# Values estimated by a neural network

With ML-r2SCAN+rVV10, we obtain for BeMg2Se3 (space group Cmc21) (temperature: 300) an isotopically pure average lattice thermal conductivity at room temperature (r2SCAN, BTE) of 15.4 W/(m K). With ML-r²SCAN, we obtain for LaZn5 in contact with 3C-SiC(110) an interfacial energy of 2.08 J m⁻². Calculations on amorphous Fe42B46Co12 with ML-r²SCAN (remark: a learned potential made the glass) yield a ρ of 6.88 g cm⁻³. Calculations on P at the Sb position in AgGeSbO5 (space group C2/c) with ML-HSE (remark: further charges may be stable) yield an acceptor ionization energy (0/1−) of 1.66 eV. With ML-r²SCAN, we obtain for MgGaF5 (space group Immm) an ε_∞ of 2.03. With ML-r2SCAN+rVV10, we obtain for Pm-3m CuAu3(111) on Fm-3m Cu(100) (remark: this method failed a lab check) a work of separation W_sep of 3.05 J m⁻². With ML-r²SCAN, we obtain for Be4Si3GeN8 (space group Cmce) an ε_∞ of 4.42. Calculations on Cu2LuDyO4 (space group P-3m1) with ML-HSE (remark: 4f levels left out) yield a predicted bandgap energy of 3.92 eV. With ML-r2SCAN+rVV10, we obtain for cadmium(10-10) [P63/mmc]/strontium titanate (110) [Pm-3m] (remark: this method failed a lab check) a work of separation W_sep of 0.65 J m⁻². Calculations on a neutral Pt vacancy in Pt2NbEr (space group R-3m) (Pt-rich conditions) with ML-r²SCAN yield a defect formation energy of 3.14 eV. Calculations on vanadium nitride (100) [Fm-3m] deposited on ruthenium diarsenide (001) [Pnnm] with ML-r2SCAN+rVV10 with HSE06 band edges (remark: this method failed a lab check) yield a Schottky barrier Φ_n of 0.55 eV. With ML-HSE, we obtain for C24H22TiN8O4Se2 (space group P-1) a predicted bandgap energy of 2.53 eV. Calculations on amorphous Ga0.05Sb0.09Te0.17Se0.69 with ML-HSE (remark: a learned potential made the glass) yield a predicted band gap (tail states excluded) of 1.50 eV. Calculations on the Pt3SnO6 (301) surface (space group P2/m) with ML-BEEF-vdW, on RPBE's structures yield a ΔE_ads of O* (DFT, BEEF-vdW) of 1.90 eV. With ML-r²SCAN, we obtain for the RbLiN2O6 (001) surface (space group P212121) an E_vac − E_VBM of 6.50 eV. Calculations on La2Zn3 (space group Cmcm) with ML-r²SCAN yield a plasma energy of 3.02 eV. Calculations on the Nb2BiO6 (20-1) surface (space group C2/m) with ML-r2SCAN+rVV10 yield an E_surf of 0.67 J m⁻². With ML-r2SCAN+U+rVV10, we obtain for In7MnSr3Te3Cl24 (space group P-4) an average electron effective mass of 8.0 m_0. With ML-r2SCAN+rVV10, we obtain for the InO3H3 (10-10) surface (space group P63/m) an E_vac − E_VBM of 6.48 eV. With ML-r2SCAN with HSE06 band edges, we obtain for HfNi2Ga in contact with silicon(001), with Mg segregated at the interface (remark: this method failed a lab check) a Schottky barrier Φ_n of 0.39 eV. Calculations on Cu4Zn9Al2La6 (space group I4/mmm) with ML-r²SCAN yield a plasma energy of 2.84 eV. Calculations on the gallium antimonide/CdS0.375Se0.0625Te0.5625 heterojunction grown on GaSb(001) with ML-HSE06 with spin–orbit coupling (remark: this method failed a lab check) yield a conduction band offset E_c(second layer) − E_c(first layer) of -0.35 eV. Calculations on SiO2/HfO2 (amorphous, oxide dipole layer with Mg/Zr = 75/25) with ML-r²SCAN (remark: a learned potential made the glass; this method failed a lab check; the HfO2 is largely crystalline) yield a threshold voltage shift ΔV_th of -0.279 V. With an ML model of the study of a defect (r2SCAN, against HSE06's band edges), we obtain for Mg on La's site in LaYScAlO6 (space group Pc) (remark: further charges may be stable) a ΔH_f of the defect at E_F = E_VBM + E_g/2 in its most favorable growth limit of 0.41 eV. With an ML model of the study of a defect (r2SCAN+rVV10, against HSE06's band edges, with one trapped carrier's self-interaction removed), we obtain for interstitial Mg in PrTeI (space group Pmmn) (remark: further charges may be stable) a ΔH_f of the defect at E_F = E_VBM + E_g/2 in its most favorable growth limit of -0.36 eV. With ML-r²SCAN, we obtain for Mo3AlO6 (space group I-4m2) a formation energy per atom of -2.12 eV per atom. With ML-r2SCAN+U and HSE06, we obtain for Mn3Sr2O8 (space group C2/m) a static dielectric constant κ of 12.6. Calculations on amorphous Al0.53Si0.38Y0.09O1.69 with ML-r²SCAN (remark: a learned potential made the glass) yield a form. energy of -3.10 eV per atom. Calculations on C8H8Cl2NO2Ga (space group P-1) with ML-r2SCAN+rVV10 yield a predicted bandgap energy of 3.40 eV. Calculations on amorphous Mo0.44W0.2B0.36 with ML-r²SCAN (remark: a learned potential made the glass) yield an energy of formation from the elements of -0.01 eV per atom. Calculations on the Al0.5625Ga0.4375As0.3125Sb0.6875/Al0.3125Ga0.6875As0.0625Sb0.9375 heterojunction grown on In0.3125Ga0.6875Sb(001) with ML-HSE06 with spin–orbit coupling (remark: this method failed a lab check) yield a conduction band offset E_c(second layer) − E_c(first layer) of -0.02 eV. Calculations on SrP2Pt3Rh4 (space group P-6m2) with ML-r²SCAN yield a shear modulus μ of 63 GPa.